Calculated results with some random noise added

Q: What does approximate HSE06 give for Ta on Hf's site next to Y on Hf's site in polar orthorhombic HfO2 (remark: some electrons of Ta_Hf–Y_Hf(-4) may be the host's own; some electrons of Ta_Hf(-3) may be the host's own)?
A: The fixed-charge binding energy (q = -4) is 0.03 eV.